# Properties predicted by machine learning for real and hypothetical materials

[ML-HSE06] Ba2MgSi2O7 [P-421m], (001) surface, from the bulk band edges: valence band maximum below the vacuum level = 3.80 eV
[ML-r2SCAN] S3Si5(10-1) surface [P21/c], from the bulk band edges: valence band maximum below the vacuum level = 5.24 eV
[ML-r2SCAN+rVV10] CdSe(10-10) surface [P63mc], from the bulk band edges: valence band maximum below the vacuum level = 6.07 eV
[ML-r2SCAN] B6MgO18SnSr6(10-14) surface [R-3], from the bulk band edges: valence band maximum below the vacuum level = 6.12 eV
[ML-HSE06] Cu2ZnGeS4 [Pmn21], (010) surface, from the bulk band edges: valence band maximum below the vacuum level = 5.63 eV
[ML-r2SCAN] Hf3O2S4 [C2/m], (10-1) surface, from the bulk band edges: valence band maximum below the vacuum level = 6.37 eV
[ML-HSE06] As2BK3(001) surface [C2/c], from the bulk band edges: valence band maximum below the vacuum level = 2.70 eV
[ML-HSE06] Al2O9Sc4(01-13) surface [P-3m1], from the bulk band edges: valence band maximum below the vacuum level = 7.26 eV
[ML-r2SCAN+U] Ca2Fe2O5(0001) surface [R-3m], from the bulk band edges: valence band maximum below the vacuum level = 5.52 eV
[ML-HSE06] MgSe4Sn3(102) surface [I-42m], from the bulk band edges: valence band maximum below the vacuum level = 4.68 eV
[ML-r2SCAN] AlH3 [P63/mmc], (0001) surface, from the bulk band edges: valence band maximum below the vacuum level = 6.95 eV
[ML-r2SCAN+U] BiGe2NaO6(110) surface [C2/c], from the bulk band edges: valence band maximum below the vacuum level = 6.85 eV
[ML-HSE06] RbKC2 [Amm2], (111) surface, from the bulk band edges: valence band maximum below the vacuum level = 3.59 eV
[ML-HSE06] Ga6(BO3)5F3 [P63/m], (0001) surface, from the bulk band edges: valence band maximum below the vacuum level = 9.38 eV
[ML-r2SCAN] In2SbP [I-42d], (110) surface, from the bulk band edges: valence band maximum below the vacuum level = 5.00 eV
[ML-r2SCAN] AgLaO8W2(10-1) surface [C2/m], from the bulk band edges: valence band maximum below the vacuum level = 6.76 eV